| crystal | symmetry | functional | result |
|---|---|---|---|
| MnCu2PbBr6Cl6 | C2/m | ML-r2SCAN+U and HSE06 | electronic permittivity 5.15 |
| MoV2H | P6_3, no. 173 | ML-r²SCAN | predicted band gap 0.00 eV |